Machine-learning estimates, not calculations

* cubic InSb(110) with a chalcopyrite ZnSnSb2(101) overlayer: estimated r2SCAN+rVV10 work of separation 0.8 J/m2
* trigonal CaCd2Sb2(0001) with an α-MoGe2(001) overlayer: estimated r2SCAN+rVV10 (remark: this method failed a lab check: work of separation) work of separation 1.6 J/m2
* P6/mmm CoSn(0001) on Fd-3m NdMg2(100): estimated r2SCAN+rVV10 work of separation 2.9 J/m2
* P3112 V6C5(0001) on Pm-3m TmTl(111): estimated r2SCAN+rVV10 work of separation 3.3 J/m2
* monoclinic BiSe2(10-1) with a bcc Ta(110) overlayer: estimated r2SCAN+rVV10 (remark: this method failed a lab check: work of separation) work of separation 3.3 J/m2
* L10 MnPt(101) with a cubic RuAl(100) overlayer: estimated r2SCAN+rVV10 work of separation 4.6 J/m2
* cubic InAs(100) with a hexagonal VB2(10-12) overlayer: estimated r2SCAN+rVV10 (remark: this method failed a lab check: work of separation) work of separation 2.6 J/m2
* P4/mmm PdHg(111) on Fm-3m PtIn2(110): estimated r2SCAN+rVV10 work of separation 2.2 J/m2
* cubic ZrIr3(100) with a B2 HoMg(110) overlayer: estimated r2SCAN+rVV10 work of separation 4.4 J/m2
* monoclinic TaON(100) with an orthorhombic Ba2ZnBi2(010) overlayer: estimated r2SCAN+rVV10 work of separation 1.1 J/m2
* hexagonal MgB2(10-11) with a hexagonal Ti(10-11) overlayer: estimated r2SCAN+rVV10 work of separation 4 J/m2
* rhombohedral CdCl2(0001) with a trigonal Co2AlSi2(01-11) overlayer: estimated r2SCAN+rVV10 (remark: this method failed a lab check: work of separation) work of separation 0.3 J/m2
* I4/mmm Pt2Si(112) on Cc Cu2SiSe3(010): estimated r2SCAN+rVV10 (remark: this method failed a lab check: work of separation) work of separation 1.6 J/m2
* orthorhombic antiperovskite Ba3GeO(010) with a body-centered tetragonal In(110) overlayer: estimated r2SCAN+rVV10 (remark: this method failed a lab check: work of separation) work of separation 1 J/m2
* orthorhombic SrSi6N8(010) with a rhombohedral Ni3C(11-23) overlayer: estimated r2SCAN+rVV10 (remark: this method failed a lab check: work of separation) work of separation 2.4 J/m2
* monoclinic ZrTe3(001) with a fcc Al(100) overlayer: estimated r2SCAN+rVV10 work of separation 0.6 J/m2
* cubic LuRh2(111) with a cubic ScPt(110) overlayer: estimated r2SCAN+rVV10 work of separation 3.6 J/m2
* Pm-3m Ti3AlC(110) on Fm-3m Au(111): estimated r2SCAN+rVV10 work of separation 4.2 J/m2
* cubic CsPbF3(110) with a hexagonal WC(10-10) overlayer: estimated r2SCAN+rVV10 (remark: this method failed a lab check: work of separation) work of separation 0.7 J/m2
* monoclinic La2Si2O7(011) with a tetragonal Ir3Si(001) overlayer: estimated r2SCAN+rVV10 (remark: this method failed a lab check: work of separation) work of separation 1 J/m2
* L10 MnPt(101) with a hexagonal La10Si8O3(10-10) overlayer: estimated r2SCAN+rVV10 work of separation 2.5 J/m2
* I-42d CdGeAs2(110) on Pnma LaScO3(100): estimated r2SCAN+rVV10 work of separation 1.1 J/m2
* cubic AlP(100) with an orthorhombic LiC(101) overlayer: estimated r2SCAN+rVV10 work of separation 1.1 J/m2
* Sc(0001) on NiSi2(111) (fluorite structure): estimated r2SCAN+rVV10 (remark: this method has passed no lab check, and failed one on pairs that react) work of separation 3.4 J/m2
* tetragonal BaTe2(112) with an orthorhombic Ru5Si3(110) overlayer: estimated r2SCAN+rVV10 (remark: this method failed a lab check: work of separation) work of separation 2 J/m2
* I4/mmm In(001) on I4/mmm Hf3Te2(001): estimated r2SCAN+rVV10 work of separation 0.4 J/m2
* monoclinic Nb2Se3(10-1) with a hexagonal Ti3Se4(10-10) overlayer: estimated r2SCAN+rVV10 work of separation 1.6 J/m2
* P63mc MgTe(10-10) on Fm-3m SnTe(111): estimated r2SCAN+rVV10 work of separation 0.5 J/m2
* orthorhombic PdF4(100) with a bcc Nb(110) overlayer: estimated r2SCAN+rVV10 (remark: this method failed a lab check: work of separation) work of separation 7.1 J/m2
* tetragonal AgLaOS(001) with a cubic NbO(100) overlayer: estimated r2SCAN+rVV10 (remark: this method failed a lab check: work of separation) work of separation 2.2 J/m2
* orthorhombic BaPdS2(110) with a cubic BaMoO3(110) overlayer: estimated r2SCAN+rVV10 (remark: this method failed a lab check: work of separation) work of separation 0.8 J/m2
* hexagonal BeO(11-20) with a rhombohedral Ba2PCl(10-14) overlayer: estimated r2SCAN+rVV10 work of separation 0.6 J/m2